compound; space group; case; functional; result
triclinic B12CuLiSi2; P-1; temperature: 300; ML-r2SCAN+rVV10; isotopically pure average lattice thermal conductivity at 300 K (r2SCAN, BTE) 8.1 W/m-K
cubic AgScSe2; Fd-3m; at 300 K; ML-r2SCAN; lattice thermal conductivity κ_pure of isotopically pure material 1.04 W/m-K
monoclinic Ca2H2Mg3O8Si2; P21/c; at 300 K; ML-r2SCAN; lattice thermal conductivity κ_pure of isotopically pure material 3.4 W/m-K
tetragonal PbSrTe2; P4/mmm; temperature: 300; ML-r2SCAN; isotopically pure average lattice thermal conductivity at 300 K (r2SCAN, BTE) 1.99 W/m-K
ZnAl2GeAs4; I-42m; at 300 K; ML-r2SCAN+rVV10; lattice thermal conductivity κ_pure of isotopically pure material 31.8 W/m-K
trigonal CrO6TaTe; P-31c; at 300 K; ML-r2SCAN+U; lattice thermal conductivity κ_pure of isotopically pure material 11.6 W/m-K
tetragonal ordered Al0.5In1.5GePSe2; I-4m2; at 300 K; ML-r2SCAN+rVV10; lattice thermal conductivity κ_pure of isotopically pure material 4.3 W/m-K
triclinic Li2Mg9S6SiTe6; P-1; at 300 K; ML-r2SCAN+rVV10; lattice thermal conductivity κ_pure of isotopically pure material 1.82 W/m-K
ScGaF6; R-3; at 300 K; ML-r2SCAN; lattice thermal conductivity κ_pure of isotopically pure material 5.3 W/m-K
tetragonal BeLi6O4; P42/nmc; at 300 K; ML-r2SCAN; lattice thermal conductivity κ_pure of isotopically pure material 9.0 W/m-K
trigonal HfLi6N6Zr2; P-31m; at 300 K; ML-r2SCAN; lattice thermal conductivity κ_pure of isotopically pure material 8.4 W/m-K
BiCuW2O8; P2/c; at 300 K; ML-r2SCAN; lattice thermal conductivity κ_pure of isotopically pure material 1.38 W/m-K
triclinic Mn3NbO17Se3Ti2; P-1; at 300 K; ML-r2SCAN+U; lattice thermal conductivity κ_pure of isotopically pure material 2.18 W/m-K
monoclinic AlAs4B18; P21/c; -; ML-r2SCAN; isotopically pure average lattice thermal conductivity at 300 K (r2SCAN, BTE) 34 W/m-K
YBi2O4Br; P4/mmm; at 300 K; ML-r2SCAN; lattice thermal conductivity κ_pure of isotopically pure material 7.1 W/m-K
Sr2InF7; P21/c; at 300 K; ML-r2SCAN; lattice thermal conductivity κ_pure of isotopically pure material 1.63 W/m-K
monoclinic ordered Zn0.5Mg0.5GeO3; C2/c; at 300 K; ML-r2SCAN; lattice thermal conductivity κ_pure of isotopically pure material 6.0 W/m-K
tetragonal GaNbO6W; P42nm; at 300 K; ML-r2SCAN; lattice thermal conductivity κ_pure of isotopically pure material 6.5 W/m-K
cubic GePtTi; F-43m; at 300 K; ML-r2SCAN; lattice thermal conductivity κ_pure of isotopically pure material 28.6 W/m-K
Cs2Se2S; Pmn21; -; ML-r2SCAN; isotopically pure average lattice thermal conductivity at 300 K (r2SCAN, BTE) 0.41 W/m-K
trigonal Na3O8V3; P-3; at 300 K; ML-r2SCAN+U; lattice thermal conductivity κ_pure of isotopically pure material 1.75 W/m-K
BaP; P-62m; at 300 K; ML-r2SCAN+rVV10; lattice thermal conductivity κ_pure of isotopically pure material 2.97 W/m-K
monoclinic CoS3TiTl; Pm; at 300 K; ML-r2SCAN; lattice thermal conductivity κ_pure of isotopically pure material 1.34 W/m-K
Bi6NiGe2S14; P3; at 300 K; ML-r2SCAN; lattice thermal conductivity κ_pure of isotopically pure material 0.76 W/m-K
caoxite (CaC2O4·3H2O); -; at 300 K; ML-r2SCAN+U; lattice thermal conductivity κ_pure of isotopically pure material 1.75 W/m-K
SrRuO5; P21/c; at 300 K; ML-r2SCAN; lattice thermal conductivity κ_pure of isotopically pure material 1.36 W/m-K
tetragonal Be3Mg3S10Zn; P4bm; at 300 K; ML-r2SCAN; lattice thermal conductivity κ_pure of isotopically pure material 4.9 W/m-K
monoclinic ordered GeSe0.2S0.8; P21/c; at 300 K; ML-r2SCAN+rVV10; lattice thermal conductivity κ_pure of isotopically pure material 3.4 W/m-K
monoclinic Br2GeMg3; C2/m; temperature: 300; ML-r2SCAN; isotopically pure average lattice thermal conductivity at 300 K (r2SCAN, BTE) 0.97 W/m-K
monoclinic O18PdPt2Sr6Th3; P21/c; at 300 K; ML-r2SCAN+U; lattice thermal conductivity κ_pure of isotopically pure material 2.58 W/m-K
rhombohedral S3ScSm; R3m; at 300 K; ML-r2SCAN+rVV10; lattice thermal conductivity κ_pure of isotopically pure material 4.0 W/m-K
alpha-BLi3O3; -; -; ML-r2SCAN; isotopically pure average lattice thermal conductivity at 300 K (r2SCAN, BTE) 7.0 W/m-K